Surrogate-model predictions for real and hypothetical materials (not simulated directly):

Calculations on the Cd5Pt6In (121) surface in Immm with ML-r²SCAN yield a surface energy of 1.2 J/m².